Estimates, from a fitted model

Columns: ML-estimated highest zone-centre phonon frequency [cm⁻¹]; ML-estimated modulus of compression [GPa]; ML-estimated Debye temperature [kelvins]
CuGe₂Ga₂ is 252 77 311
RbKRhC₂ is 1788 34 218
TePPt is 392 120 275
Rb₂SnF₆ is 563 23 218
LaInTeO₆ is 686 130 394
RbRuIn₂ is 235 33 155
B₂Te₂O is 1506 15 181
SmVMoO₇ is 997 68 338
Cs3Sr4C3O9F5 is 1497 46 286
W₂O₅ is 884 200 404
Al₄O₅ is 766 210 882
Zn(MgN)₂ is 703 110 549
Cd(CO)₂ is 1896 61 297
BiF is 230 46 151
Ba₂FeInO₅ is 686 110 356
Cs₂NiC₂ is 1819 27 172
Ba₃RuO₆ is 732 90 269
LiAlS₂ (No. 122) is 460 53 419
Y(ScO₂)₃ (No. 5) is 689 180 621
Sc₂GaN₃ is 679 180 653
Cr₃Ag₆TeO₁₄ is 912 56 243
Ru5Nb3C2 is 500 300 440
Ca0.5Yb0.5Al3Pd2 is 379 110 337
Tb₀.₉₇Er₀.₀₃ScGe is 248 75 319